| formula | symmetry | functional | cohesive energy with spin-orbit coupling [eV/atom] |
|---|---|---|---|
| Y₄Zn₇Ga₁₂Ag₃ | Pmmn | ML-r²SCAN | 3.0 |
| Sc₁₂Co₆Zn | P3m1 | ML-r²SCAN | 4.2 |
| RhNiRuSn | F-43m | ML-r²SCAN | 4.8 |
| TiFe₄Si₈ | I4/mmm | ML-r²SCAN | 4.9 |
| ScAl₂V₃Cu₂Au₅ | P1̄ | ML-r²SCAN | 4.3 |
| ZrPd₇Se₄ | C2/m | ML-r2SCAN+rVV10 | 4.4 |
| KMoO₄ | Cmcm | ML-r²SCAN | 5.0 |
| Sr₂Au₄Ga₃Bi | P4̄m2 | ML-r²SCAN | 3.4 |
| Y₂Pd₃Au₄ | I4/mmm | ML-r²SCAN | 4.6 |
| YPd₂Sb₂ | P4/nmm | ML-r²SCAN | 4.2 |
| Ta3FeNi4 | Amm2 | ML-r²SCAN | 5.9 |
| PdAg₂Al₂Sn₂ | R3̄m | ML-r²SCAN | 3.5 |
| FeCo₃Cu₈Pt₁₂ | R3̄m | ML-r²SCAN | 4.8 |
| Ga4Rh7Sn6 | Im-3m | ML-r²SCAN | 4.3 |
| Cr2Pt5Ru | Amm2 | ML-r²SCAN | 5.1 |
| WCr₂₂C₆ | Fm3̄m | ML-r²SCAN | 4.3 |
| MgHf₃As₄ | I4/mmm | ML-r²SCAN | 4.9 |
| Sr₂Mg₃AlAg₂ | I4/mmm | ML-r²SCAN | 2.4 |
| Ru₆Ir₅ | C2/m | ML-r²SCAN | 6.3 |
| Ra₃SeO₆ | R3̄ | ML-r²SCAN | 4.5 |
| MgPd5P | P4/mmm | ML-r²SCAN | 4.3 |
| Lu₄Ti₃O₁₂ | P1 | ML-r²SCAN | 7.0 |
| MgAg9Pd5Ru2 | C2/m | ML-r²SCAN | 3.6 |
| Ba₃Bi₂Pt₃Se₁₄ | Pm | ML-r²SCAN | 3.6 |